SrPd3As (P4/nmm, #129) by ML-r²SCAN => wavelength of the reflectance dip 501 nm
Rh2S3 (C2/m, #12) by ML-r²SCAN => wavelength of the reflectance dip 575 nm
LaPt2GeAs (P4/nmm) by ML-r²SCAN => wavelength of the reflectance dip 600 nm
Ca2In7Si (P-4m2, #115) by ML-r²SCAN => wavelength of the reflectance dip 585 nm
Sr3La6Y3Au4 (I4mm, #107) by ML-r²SCAN => wavelength of the reflectance dip 555 nm
Mg5IrGe (P4/mmm, #123) by ML-r²SCAN => wavelength of the reflectance dip 506 nm
Sc7Pt2TeSe (Pmm2, #25) by ML-r²SCAN => wavelength of the reflectance dip 436 nm
Sr3La4Sn3N2 (Cmmm, #65) by ML-r²SCAN => wavelength of the reflectance dip 525 nm
SrAlAg10Pd (Immm) by ML-r²SCAN => wavelength of the reflectance dip 478 nm
Dy4NiSn (F-43m) by ML-r²SCAN => wavelength of the reflectance dip 605 nm
Mg4In3Ga4AgSn4 (R-3m, #166) by ML-r²SCAN => wavelength of the reflectance dip 554 nm
ThNi2Ge2 (I4/mmm, #139) by ML-r²SCAN => wavelength of the reflectance dip 575 nm